1. Nb2Co5Ir [Amm2]: ML-r²SCAN E 278 GPa